Task: estimate the ML model of the study of adsorption in HSE06 (starting from r2SCAN's structures) result for a (113̄)-oriented surface of LaNi₃P₂ (space group C2/m, #12).
Answer: ΔE_ads(H₂O) at the HSE06 level -0.7 eV

Task: estimate the ML-r2SCAN result for the YAu/CdSe(0001) metal-semiconductor junction.
Answer: energy per unit interface area -1.3 J m⁻²